Compound  Space group  Theory  ⟨ε$_2$^inter⟩ (800–2500 nm)
Pt$_4$Ni$_9$LiN$_3$  Immm  ML-r²SCAN  47.9
Y4AuGa3  P63/mmc  ML-r²SCAN  36.2
BiNi$_6$Sb$_5$  P$\bar{6}$2m  ML-r²SCAN  39.7
RhGa$_2$InAl$_4$  P$\bar{4}$m2  ML-r²SCAN  51.8